Compound & Space group & System & Functional & Remark & Result \\
\hline
α-Mg₃Sb₂(10-11) contacted by orthorhombic ScSi(010) & - & - & ML-r²SCAN+rVV10 with HSE06 band edges & this method failed a lab check & electron barrier 0.0 eV \\
NaLaCuO₃ (001) surface & C2/m & - & ML-r2SCAN & - & ionization energy 3.0 eV \\
CdAl–amorphous SiO₂ interface & - & - & ML-r2SCAN & a learned potential made the glass; this method failed a lab check & effective work function 3.8 eV \\
melt-quenched amorphous SiO₂–MgO–Al₂O₃ (79.2 mol% SiO₂, 16.7 mol% MgO, 4.2 mol% Al₂O₃) & - & - & ML-r2SCAN & a learned potential made the glass & static dielectric constant 4.9 \\
Fm-3m LiBr(100) on Fd-3m MgAl2O4(100), fit 2 & - & - & ML-r²SCAN+rVV10 & this method failed a lab check & work of separation 1.0 J/m² \\
PtAlRuO6 & P-31c & - & ML-r2SCAN & without LO-TO splitting & highest zone-center phonon 723 cm⁻¹ \\
Ta2C on β-Ga2O3(100) & - & - & ML-r²SCAN with HSE06 band edges & this method failed a lab check & electron barrier 0.2 eV \\
calcium metagermanate & Cmcm & Sb substituting for Ca & ML-r²SCAN with HSE06 band edges & further charges may be stable & transition level above valence band (+1/0) 4.1 eV \\
Cu₂ZnSnSe₃S & Cm & vacant Se site, growth conditions most conducive to defect formation & ML-r²SCAN with HSE06 band edges & further charges may be stable & formation energy with Fermi level in mid gap 1.3 eV \\
LaGa₀.₇₅Sc₀.₂₅O₃/KTaO₃ interface grown on AgTaO₃(001) & - & - & an ML model of a dielectric-dependent hybrid + spin-orbit coupling & this method failed a lab check & electron barrier from the first layer into the second -2.8 eV \\
La2MgGa3Sn4 & P-4m2 & - & ML-r2SCAN & - & estimated band gap 0.0 eV \\
Ba₃InSe₄Br & I4/mcm & F substituting for Se, growth conditions most conducive to defect formation & ML-r²SCAN+rVV10 with HSE06 band edges & further charges may be stable & formation energy with Fermi level in mid gap 1.2 eV \\